formula, space group, functional, imaginary part of the relative permittivity at 633 nm
IrLa14Ca7Sr9N8, P-6m2, ML-r²SCAN+rVV10, 9
ordered Ba0.875Sr0.0625Ca0.0625, P4/mmm, ML-DFT (r2SCAN), 8